# Learned estimates of DFT results for materials that may not exist

[ML-hybrid DFT (HSE06)] NaCaLaO2F4 (Cm, #8), N_Ca defect (remark: further charges may be stable): E(+1/0) - E_VBM = 1.9 eV
[ML-r²SCAN+rVV10 with HSE06 band edges] C15 LuIr2(100) contact to monoclinic CaGa4O7(110) (remark: this method failed a lab check): n-type Schottky barrier height = 0.5 eV
[ML-r²SCAN+D3] amorphous As30Ti13Te39Se18 (remark: a learned potential made the glass): estimated band gap excluding tail states = 1.2 eV
[ML-DFT (r2SCAN)] amorphous Co50Zr18Y21Mo11 (remark: a learned potential made the glass): formation energy = 0.1 eV/atom
[an ML model of the study of a defect (r²SCAN, against HSE06's band edges, with one trapped carrier's self-interaction removed)] TaY3O7 (C222_1, #20), Mg_Y defect (remark: further charges may be stable): ΔEf of the defect at midgap under optimal growth conditions for its formation = 0.2 eV
[ML-DFT (r2SCAN)] Y2C3Sb (Cm): electron-phonon resistivity at 300 K = 41 μΩ cm
[ML-DFT (r2SCAN)] amorphous La0.5Si0.41Sr0.06Y0.03O1.324N0.234 (remark: a learned potential made the glass): estimated bandgap with tail states = 3.5 eV
[ML-r²SCAN+U and HSE06] BW2O6 (C2/m, #12): total (electronic + ionic) dielectric constant = 17
[ML-hybrid DFT (HSE06)] CaGe3Se4(0001) surface (R3m, #160), from the bulk band edges: ionisation energy = 4.8 eV
[ML-DD-r²SCANH with spin-orbit coupling] BiAgZnNb2O10 (C2, #5): estimated band-gap energy = 1.8 eV
[ML-r²SCAN+rVV10] bilayer Pt2SbTe2 (remark: this method failed a lab check): interfacial work of separation = 0.56 J m-2
[ML-DFT (r2SCAN)] amorphous 17B2O3-31.6ZrO2-29.2SiO2-22.2TiO2 (mol%) (remark: a learned potential made the glass): εs = 10
[ML-DFT (r2SCAN)] crystalline Mo3TaC4 on amorphous ZrO2 (remark: a learned potential made the glass; this method failed a lab check): gate electrode EWF = 4.1 eV
[ML-DFT (r2SCAN)] CsMgZn3As3 (Pmm2): hole eff. mass = 0.7 m₀
[ML-DFT (r2SCAN)] amorphous 39.5La2O3-36Al2O3-24.6SiO2 (mol%) (remark: a learned potential made the glass): estimated bandgap with tail states = 4.2 eV
[ML-r²SCAN+rVV10] amorphous 78SiO2-13TiO2-9HfO2 (mol%) (remark: a learned potential made the glass): volumetric mass density = 2.9 g/cm³
[ML-HSE06 with spin-orbit coupling where it matters, averaged at 300 K, over all directions] InCuTeS (Cc, #9), carriers: holes: direction-averaged hole mass from HSE06 = 0.5 m₀
[ML-r²SCAN+rVV10] CH3N2ORb (Pbca, #61) (remark: without LO-TO splitting): highest-frequency Γ mode without LO–TO splitting = 3548 cm-1
[ML-DFT (r2SCAN)] NiCdCaAs2 (I-4m2, #119): shear modulus G = 19 GPa
[ML-r²SCAN+rVV10] SnIn2As4O14 (P2_12_12_1, #19): electron band mass = 0.5 m₀
[ML-r²SCAN with HSE06 band edges] Zr2Ni/AlGaN2(10-10) interface (remark: this method failed a lab check): n-type Schottky barrier height = 1.5 eV
[ML-DFT (r2SCAN)] Sn impurity in Al at T = 600 K: grain-boundary segregation free energy ΔG_seg = -0.7 eV
[ML-DFT (r2SCAN)] InZnCu5Ti3 (R3m, #160): ΔEf = -0.2 eV/atom
[ML-DFT (r2SCAN)] NbNi3 on AlN(000-1): interface energy per unit area = 2.5 J m-2
[ML-r²SCAN+rVV10 with HSE06 band edges] rhombohedral RhF3(10-14)/trigonal GeO2(01-11) heterointerface, coincidence cell 2: valence-band offset (RhF3 minus GeO2) = 1.5 eV
[ML-r²SCAN+rVV10] amorphous In0.64Ge0.36O1.16N0.347 (remark: a learned potential made the glass): volumetric mass density = 6.2 g/cm³
[ML-GW (G0W0 from HSE06)] Sn2InCuCo2Ta2Hf (Imm2, #44): estimated band-gap energy = 0.8 eV
[ML-r²SCAN with HSE06 band edges] Zr2Cu/AlGaAs2(001) interface (remark: this method failed a lab check): n-type Schottky barrier height = 0.7 eV
[ML-r²SCAN+rVV10] monolayer arsenene/Pt(100): work per unit area to rigidly separate the interface = 2.3 J m-2
[ML-r²SCAN+rVV10] amorphous 61.3Nb2O5-38.7ZrO2 (mol%) (remark: a learned potential made the glass): volumetric mass density = 4.5 g/cm³
[ML-r²SCAN+rVV10] bcc W(110) covered by orthorhombic YGe(001) (remark: this method failed a lab check): separation work = 3.1 J m-2
[ML-DFT (PBEsol)] Tl2Dy2O9P2(100) surface (P2_1/c, #14): surface energy σ = 0.3 J m-2